compound	space group	theory	vibrational free energy (200 K) [meV/atom]
ThGe	P2_13, #198	ML-r2SCAN	-13.0
ZnIn2Se3S	P1, #1	ML-r2SCAN+rVV10	-0.2
Gd2Bi2P2Pd2Ru	P-1, #2	ML-r2SCAN	-5.0
Zn2FO3	Imm2, #44	ML-r2SCAN	48.1
Ag2InS3	Cc, #9	ML-r2SCAN	-1.8
CaLa(BO3)2	C2/c, #15	ML-r2SCAN	70.7
TaNbIr2Ge2	P-1, #2	ML-r2SCAN+rVV10	12.1
Tl3FeBr5	I4/mcm, #140	ML-r2SCAN+U+rVV10	-38.7
Sc3CoSi2	P-1	ML-r2SCAN	26.5
beryllium silicon nitride (BeSiN2)	I-42d, #122	ML-r2SCAN	116.2
Ga2S3	P21/c	ML-r2SCAN	21.6
Fe4CoCuN2O14	C2/m	ML-r2SCAN+U	75.8
KZnPtF7	Fmm2, #42	ML-r2SCAN+U	31.4
double perovskite lanthanum cobalt manganite	P2_1/c, #14	ML-r2SCAN+U	47.1
Cu3Ti2O8	P-1	ML-r2SCAN	61.3
Sr2ScAlS5	Ima2, #46	ML-r2SCAN	20.0
Li2ReF6	P4_2/mnm, #136	ML-r2SCAN	43.9
ScAg2Sn	Fm-3m, #225	ML-r2SCAN	-15.4
rhenium monosilicide (ReSi)	Pm-3m, #221	ML-r2SCAN	26.6
Ti19Cd2In2As2Se22	P4mm, #99	ML-r2SCAN+rVV10	8.3
ThSiS	P4/nmm, #129	ML-r2SCAN	17.5
Fe6PO12	R-3, #148	ML-r2SCAN	63.4
InSbS4	P2/m, #10	ML-r2SCAN+rVV10	17.7
strontium tellurate (SrTeO4)	Pbcm, #57	ML-r2SCAN	54.7